Estimates for ideal, clean interfaces

Fm-3m NbN(100) on Pa-3 MgSe2(110) by ML-predicted r²SCAN+rVV10 (remark: this method failed a lab check: work of separation) => work of interfacial separation 1.3 J/m2
L10 NbIr (101) on orthorhombic AuSn4 (001) by ML-predicted r²SCAN+rVV10 => work of interfacial separation 2.7 J/m2
tetragonal SnO2 (100) on cubic RbCl (110) by ML-predicted r²SCAN+rVV10 => work of interfacial separation 0.8 J/m2
cubic VN (100) on cubic MnO (100) by ML-predicted r²SCAN+rVV10 (remark: this method failed a lab check: work of separation) => work of interfacial separation 1.4 J/m2
cubic TiIr3 (111) on rhombohedral Bi (0001) by ML-predicted r²SCAN+rVV10 => work of interfacial separation 1.6 J/m2
I4/mmm In(110) on R-3m RbLaO2(10-14) by ML-predicted r²SCAN+rVV10 (remark: this method failed a lab check: work of separation) => work of interfacial separation 0.6 J/m2
monoclinic Ga2O3 (100) on monoclinic Pb2O3 (10-1) by ML-predicted r²SCAN+rVV10 => work of interfacial separation 0.7 J/m2
orthorhombic SrNbO3 (101) on cubic CsF (100) by ML-predicted r²SCAN+rVV10 (remark: this method failed a lab check: work of separation) => work of interfacial separation 1.6 J/m2
C2/m CuAl(001) on Fm-3m Li2Te(111) by ML-predicted r²SCAN+rVV10 (remark: this method failed a lab check: work of separation) => work of interfacial separation 1 J/m2
P63/mmc BN(0001) on C2/c LiTa3O8(010) by ML-predicted r²SCAN+rVV10 => work of interfacial separation 0.3 J/m2
L10 MnPt (001) on hexagonal TaSi2 (10-10) by ML-predicted r²SCAN+rVV10 => work of interfacial separation 3.7 J/m2
Ir (111)–scheelite-type CaMoO4 (001) interface by ML-predicted r²SCAN+rVV10 (remark: this method failed a lab check: a work of adhesion's change between two substrates) => work of separation (WoS) 0.9 J/m2
Fd-3m LaPt2(111) on Pm-3m VIr3(111) by ML-predicted r²SCAN+rVV10 => work of interfacial separation 3.8 J/m2
hexagonal Tc (10-10) on hexagonal VB2 (10-11) by ML-predicted r²SCAN+rVV10 => work of interfacial separation 4.6 J/m2
P4/mmm TaRu(110) on P6/mmm MgB2(0001) by ML-predicted r²SCAN+rVV10 => work of interfacial separation 6.1 J/m2
I4/mcm Co2B(211) on Fm-3m KF(100) by ML-predicted r²SCAN+rVV10 (remark: this method failed a lab check: work of separation) => work of interfacial separation 0.5 J/m2